Surrogate-model predictions

Formula, Theory, Remark, Work of separation [J m-2]
Pt(110) covered by ZrN(100), surrogate r²SCAN+rVV10, -, 3.69
Co2Si(001) covered by Ni3C(01-12), surrogate r²SCAN+rVV10, -, 4.24
HfS2(0001) covered by Zr2InN(10-10), surrogate r²SCAN+rVV10, this method failed a lab check: work of separation, 1.16
Pm-3m TmMg(100) on Pm-3m YbHg(100), surrogate r²SCAN+rVV10, -, 2.83